Machine-learning estimates (not first-principles results):

ML-DFT (r2SCAN) run on CaCO3 in Pnma, neutral O vacancy, O-rich finished: E_form = 4.67 eV
ML-DFT-PBEsol run on CuPTa4 in P4/mcc, #124, neutral P vacancy (VP), in the phosphorus-rich limit finished: E_form = 3.63 eV